Estimates, from a fitted model

# ML-estimated melting point [K]; ML-estimated rigidity modulus [GPa]; ML-estimated thermal conductivity [W/(m K)]; ML-estimated volume per atom [Å³]; ML-estimated coefficient of linear thermal expansion [10⁻⁶/K]
Br2Pt (space group R-3m): 701 8.9 3.88 26.9 24.0
Mg57Cu13: 787 23.9 91 20.3 22.7
OsB1.4Si0.6: 1950 161 28.6 10.15 6.6
Al5Lu3Rh2: 1671 61 17.1 18.22 11.5
BaGeAu: 1313 22.3 3.77 27.6 14.7
YbSn2: 1186 29.6 19.4 26.5 17.4
BaMgSi2O6: 1675 47.0 2.54 13.14 10.9
Nb0.33Ta0.67: 3007 58 44.3 18.09 6.8
RbIBr2: 522 4.63 0.500 37.8 49.7
Cu5SbN5: 924 35.6 3.99 12.04 11.7
InCd2AgSe4 (space group I-42m): 1254 14.7 1.61 27.6 4.2
BaRb2: 466 1.42 13.1 82.2 50.8
Zr3As4: 1996 61 3.50 19.24 11.0
ZrNiIn: 1480 63 13.2 17.81 11.3
EuBi2O4: 1284 23.6 1.56 17.66 14.2
InMn: 1173 38.9 20.1 18.13 18.5